Within ML-HSE06, W incorporated on the Ta sublattice in lithiowodginite (LiTa$_3$O$_8$) (remark: further charges may be stable) is found to have a transition level above valence band (+1/0) of 3.83 eV.

Within ML-HSE06, interstitial H in Ba2BeP2 in I4/mmm (remark: further charges may be stable) is found to have a transition level above valence band (+1/0) of 0.97 eV.

A vacant Te site in CoGeTe in Pbca, No. 61 was studied in ML-r²SCAN with HSE06 band edges (remark: further charges may be stable), where its transition level above valence band (+1/0) equals 0.41 eV.

La incorporated on the K sublattice in KTbS$_2$ in R$\bar{3}$m, No. 166 was studied in ML-r²SCAN+rVV10 with HSE06 band edges (remark: further charges may be stable; 4f levels left out), where its transition level above valence band (+1/0) equals 3.13 eV.